Machine-learning estimates for materials that may not exist (not simulated directly)

ML-r2SCAN meta-GGA run on Mg3GeRu12 (I4/m) finished: elastic modulus c44 = 115 GPa
ML-r2SCAN meta-GGA run on Ca4Pr3Ga6Ge2Pd7 (P2/m) finished: elastic modulus c44 = 36 GPa
ML-r2SCAN meta-GGA run on LaPa3B2 (P6/mmm) finished: elastic modulus c44 = 52 GPa
ML-r2SCAN+rVV10 run on Ti2PSi2 (R-3m) finished: elastic modulus c44 = 99 GPa
ML-r2SCAN meta-GGA run on Ce2Rh5SnP2 (P4/mbm) finished: elastic modulus c44 = 60 GPa
ML-r2SCAN meta-GGA run on Sr2CoAgP2 (P-6m2) finished: elastic modulus c44 = 37 GPa
ML-r2SCAN meta-GGA run on YPtAu4 (R3m) finished: elastic modulus c44 = 34 GPa
ML-r2SCAN meta-GGA run on CaAl2O4 (Cmcm) finished: elastic modulus c44 = 112 GPa